Estimates, from a fitted model

For each compound: ML-estimated ΔH_f [eV/atom]; ML-estimated Debye temperature [kelvins]; ML-estimated compression modulus [GPa]; ML-estimated mean atomic volume [Å³]
intermetallic YbAl4 | -0.29, 349, 71, 20
intermetallic Nb8.56Ni4.44 | -0.15, 359, 203, 15.6
F13K5Si2 | -3.4, 284, 27.0, 14.8
EuCoO3 | -2.4, 441, 177, 10.8
copper hydride (CuH2) | 0.13, 412, 60, 7.4
NbSi0.9Cu1.1 | -0.46, 444, 178, 14.0
Ba2ZrF8 | -4.2, 291, 53, 15.1
BiI3SeZn | -0.53, 131, 20.6, 35
intermetallic Li2Cd (space group No. 191) | -0.20, 243, 26.7, 18.9
intermetallic CdPt3 | -0.21, 233, 212, 15.7
HfN2 | -1.3, 560, 314, 9.9
germanium carbide (GeC) | 0.12, 741, 198, 11.9
lithium selenide (LiSe) | -1.0, 262, 27.5, 19.8
niobium oxide (NbO4) | -1.8, 303, 32.1, 14.8
intermetallic Sc5Ru3 | -0.52, 310, 116, 18.8
H9Si0.88S3.12 | -0.17, 222, 6.6, 14.2
As3NdO6 | -2.0, 304, 55, 15.1
KH2BrO2 | -1.0, 214, 16.3, 16.3
PtBr4 (space group Pbca) | -0.35, 125, 15.5, 29
tantalum nickel carbide (Ta0.99Ni0.01C0.996) | -0.73, 592, 344, 11.0
Ge2Ir (space group No. 14) | -0.33, 304, 167, 16.6
intermetallic Eu2In7Ta2 | -0.27, 212, 67, 24
thallium oxide (TlO2) | -0.57, 264, 146, 13.2
cadmium hydride (CdH2) | 0.17, 243, 28.4, 12.4
Cr2Mn3O12P3 | -2.4, 530, 123, 11.2
AsGe22 | 0.00, 341, 68, 23
magnesium barium oxide (Mg5BaO6) | -3.0, 625, 126, 11.5
Li2Ag3BrO4 | -0.74, 225, 52, 14.2
sodium copper sulfide (NaCu3S2) | -0.55, 269, 55, 16.3
intermetallic BaPb2 | -0.55, 143, 30.5, 36
La2B5Cl21 | -1.6, 186, 15.8, 26
intermetallic MgCd2 | -0.07, 220, 45.6, 21